# Surrogate-model predictions (not simulated directly)

crystal & symmetry & method & estimated band gap [eV] \\
\hline
Ni₄Al₆O₁₃ & R3̄ & ML-HSE & 4.99 \\